| compound | symmetry | method | hole effective mass mp* [mₑ] |
|---|---|---|---|
| tetragonal Na2MgSiSe4 | I-4 | ML-r2SCAN+rVV10 | 1.41 |